{"compound": "a-(Ta2O5)0.68(Nb2O5)0.21(B2O3)0.11", "method": "ML-DFT-r2SCAN", "remark": "a learned potential made the glass", "static dielectric constant": 18.3}
{"compound": "amorphous Ge36S19Se26Te19", "method": "ML-DFT-r2SCAN", "remark": "a learned potential made the glass", "static dielectric constant": 12.4}
{"compound": "amorphous In58Ti25Si17 oxide", "method": "ML-DFT-r2SCAN", "remark": "a learned potential made the glass", "static dielectric constant": 15.8}
{"compound": "a-(La2O3)0.88(Y2O3)0.12", "method": "ML-DFT-r2SCAN", "remark": "a learned potential made the glass", "static dielectric constant": 25.5}
{"compound": "a-(SiO2)0.53(TiO2)0.47", "method": "ML-DFT-r2SCAN", "remark": "a learned potential made the glass", "static dielectric constant": 8.8}
{"compound": "amorphous Ta57Ti34La9 oxide", "method": "ML-DFT-r2SCAN", "remark": "a learned potential made the glass", "static dielectric constant": 22.6}
{"compound": "amorphous Si77Zr17Y6 oxide", "method": "ML-DFT-r2SCAN", "remark": "a learned potential made the glass", "static dielectric constant": 5.95}
{"compound": "amorphous Ge44Se52Te4", "method": "ML-DFT-r2SCAN", "remark": "a learned potential made the glass", "static dielectric constant": 16.7}